Neural-network predictions for possibly hypothetical materials (not simulated directly):

Calculations on orthorhombic InZnPd$_2$ (Pmmn) with ML-r2SCAN yield a maximum plasma frequency of 8.05 eV.

Calculations on monoclinic ordered Cs$_{0.4}$Li$_{0.6}$I (C2/m) with ML-HSE06 yield a predicted direct band gap of 5.04 eV.

Calculations on GaSiSe (R-3m) (at 300 K) with ML-r²SCAN+rVV10 yield a lattice thermal conductivity along the c axis of 2.43 W/(m·K).

With ML-r2SCAN, we obtain for Pr2WN2 (P42/mnm) a single-crystal elastic constant C33 of 265 GPa.

Calculations on cubic AuIrNiMg (F-43m) with ML-r2SCAN yield a compressional wave velocity of 4.26 km/s.

Calculations on monoclinic HgBa$_3$Ge$_2$Se$_8$ (P2$_1$/c) with ML-r²SCAN+rVV10 shifted to the HSE06 gap yield a η$_{max}$ of an ideal 0.5 μm thick solar cell (direct transitions only) of 15.6 %.

Calculations on tetragonal V$_3$PtSc$_4$ (P4/mmm) with ML-r2SCAN yield a reflectivity (550 nm) of 47.2 %.

With ML-r2SCAN, we obtain for tetragonal ordered Nb$_{0.5}$Ta$_{0.5}$W$_2$ (P4/mmm) an energy width ΔE of the hyperbolic window of 0.000 eV.